Predictions of a model fitted to DFT for materials that may not exist:

At the ML-r2SCAN, against HSE06's band edges level, vanadium substituting for germanium in germanium carbide (P3m1, no. 156) shows a defect's deepest level, from the nearer band edge of 0.92 eV.

At the ML-r2SCAN, against HSE06's band edges level, Tl on Ca's site in CaHgO2 (R-3m) shows a defect's deepest level, from the nearer band edge of 1.49 eV.